Surrogate-model predictions

We ran ML-predicted r²SCAN+rVV10 on fcc Cu(100) on an orthorhombic Ca2Si(100) substrate (remark: this method failed a lab check: work of separation) and found that its separation work is 1.5 J/m^2.